Estimated by a model fitted to DFT

Imm2 Cu2SnTe3(010) on Pa-3 PdAs2(110) by surrogate r²SCAN+rVV10 => work of separation per unit area 1.1 J/m²
Bi2O2Se(101) covered by SrGa4(101) by surrogate r²SCAN+rVV10 (remark: this method failed a lab check: work of separation) => work of separation per unit area 1 J/m²
VB2(10-11) covered by AlB2-type YSi2(11-20) by surrogate r²SCAN+rVV10 => work of separation per unit area 2.1 J/m²
Ba2ZnAs2(010) covered by Pd2Si(10-10) by surrogate r²SCAN+rVV10 (remark: this method failed a lab check: work of separation) => work of separation per unit area 1.5 J/m²
R-3m SnSb2Te4(0001) on R-3m KLaS2(0001) by surrogate r²SCAN+rVV10 => work of separation per unit area 0.3 J/m²
CoPt(001) covered by ZrRh3(110) by surrogate r²SCAN+rVV10 => work of separation per unit area 4.5 J/m²
BaZnF4(110) covered by AlB2-type YSi2(10-11) by surrogate r²SCAN+rVV10 (remark: this method failed a lab check: work of separation) => work of separation per unit area 1 J/m²
LuMg(110) covered by W2C(010) by surrogate r²SCAN+rVV10 => work of separation per unit area 4 J/m²
PtSe2(0001) covered by Ti2O3(0001) by surrogate r²SCAN+rVV10 => work of separation per unit area 1.5 J/m²
PaIr3(110) covered by ThRh3(110) by surrogate r²SCAN+rVV10 => work of separation per unit area 5.9 J/m²
Ni2Si(001) covered by Hf5Te4(110) by surrogate r²SCAN+rVV10 => work of separation per unit area 2.1 J/m²
GdScO3(110) covered by Pt(111) by surrogate r²SCAN+rVV10 (remark: this method failed a lab check: work of separation) => work of separation per unit area 1.5 J/m²
HfRu(110) covered by TiSi(001) by surrogate r²SCAN+rVV10 => work of separation per unit area 3.5 J/m²
Be(0001) on SrMoO3(110) (cubic perovskite structure) by surrogate r²SCAN+rVV10 (remark: this method has passed no lab check, and failed one on pairs that react) => interface separation energy 2.1 J/m²
Pm-3m YbPd(111) on Pmc21 InGaN2(010) [wurtzite (10-10)] by surrogate r²SCAN+rVV10 (remark: this method failed a lab check: work of separation) => work of separation per unit area 2.4 J/m²
Zn2SnO4(100) [spinel (110)] covered by AuZn(110) by surrogate r²SCAN+rVV10 (remark: this method failed a lab check: work of separation) => work of separation per unit area 1.6 J/m²